Estimates, from a fitted model

For each compound: ML-estimated band gap [electron-volts]; ML-estimated melting point [K]; ML-estimated bulk modulus K [GPa]; ML-estimated thermal conductivity k [W/(m K)]
K4Sr2Zn(SiN3)2: 2.72 1333 67 1.8
Cu1.5Ag0.5ZnSnSe4: 0.98 1082 58 1.7
Si0.592Ge0.148V0.21O2: 3.42 1288 47 3.5
Fe2Sn0.02Si0.98Se4: 0.72 1176 44 1.8
K2Zn2As2P2Se9: 2.13 805 21 0.78
Y0.6Pr0.4N: 1.50 2540 160 4.4
AgPrTe2: 1.14 1401 46 0.9
Ba1.84Ca0.16Mn2Sb2O: 0.58 1434 47 1.7
CoH8Br0.4O8Cl0.6: 3.51 480 27 1.3
RbLiZnTe2: 2.54 1103 24 1.0
FK0.04Rb0.96: 10.02 1031 28 1.6
chalcopyrite MnSnAs2: 0.51 923 52 5.6
CaMo3P2PbO16: 2.99 1146 68 1.7
CsZnAsO4 [P21/c]: 4.91 1184 33 1.8
BeS0.5Se0.5: 3.91 2148 100 43
Al0.2In0.8As: 0.84 1240 62 6.8
Rb7LiPt3I18Br2: 1.23 705 14 0.39
KZn(OLi)3·3H2O: 5.13 713 30 2.1
Pb0.6Sn2.4N4: 1.32 1439 170 16
CsIn2Br3: 2.62 598 14 0.33
SrNa3.92Li0.08B2O6: 5.12 1331 60 1.7
AgAlBr4: 4.56 504 13 0.38
La2Zn0.95Co0.05S2O2: 2.70 1789 90 2.1
Pb0.89Sn0.11Se: 0.10 1269 52 1.3